# A fitted model's guesses (not first-principles results)

Calculations on rhombohedral PrRbTe2 (space group No. 166) with ML-r²SCAN and r²SCAN+rVV10 yield a n of 2.44. Calculations on rhombohedral BaO11Ta2V2 (space group No. 166) with ML-HSE06 yield a n of 1.96. With ML-r²SCAN, we obtain for orthorhombic BaO6TeTi (space group No. 26) a n of 1.98. With ML-r²SCAN and HSE06, we obtain for monoclinic K2S6ScTlY2 (space group No. 12) a n of 2.25. With ML-r²SCAN, we obtain for monoclinic O5Sc2Zn2 (space group No. 4) a n of 2.05. With ML-HSE06, we obtain for tetragonal Ga2PSb (space group No. 122) a n of 3.37. With ML-HSE06, we obtain for monoclinic GeO5Sc2 (space group No. 15) a n of 1.87. With ML-r²SCAN, we obtain for monoclinic InO6Sr2Ta (space group No. 12) a n of 2.01. Calculations on monoclinic CsGdMo2O8 (space group No. 13) with ML-HSE06 yield a n of 1.81. With ML-r²SCAN and r²SCAN+rVV10, we obtain for orthorhombic Cs2O3 (space group No. 36) a n of 1.68. With ML-r²SCAN+U, of the electrons alone, at long wavelengths, we obtain for monoclinic Ca2CoO6V (space group No. 14) a n of 2.87. Calculations on monoclinic MgO4S (space group No. 13) with ML-HSE06, of the electrons alone, at long wavelengths yield a n of 1.570. With ML-r²SCAN and r²SCAN+rVV10, we obtain for orthorhombic AsB4P3 (space group No. 38) a n of 3.03. With ML-HSE06, we obtain for Ag2ZnGeS4 (space group I-42m) a n of 2.41. Calculations on tetragonal F9Ra2RbSr (space group No. 97) with ML-r²SCAN yield a n of 1.667. Calculations on trigonal CaMg5Sb4 (space group No. 164) with ML-HSE06 yield a n of 3.16. Calculations on Mg4P2O (space group I4/mmm) with ML-HSE06 yield a n of 2.66. With ML-HSE06, we obtain for La2WO6 (space group I41/acd) a n of 1.99. Calculations on Mg2C (space group Fm-3m) with ML-HSE06 yield a n of 2.79. With ML-HSE06, we obtain for trigonal BaP2Zn2 (space group No. 164) a n of 3.12. With ML-HSE06, we obtain for orthorhombic AlNOSr (space group No. 29) a n of 1.96. Calculations on Rb2O2H2SeF4 (space group Cmc21) with ML-HSE06 yield a n of 1.483. Calculations on tetragonal Cd5Hf4S13 (space group No. 139) with ML-HSE06 yield a n of 2.54. Calculations on Sr2YAlTe5 (space group Cmc21) with ML-r²SCANh, of the electrons alone, at long wavelengths yield a n of 2.60.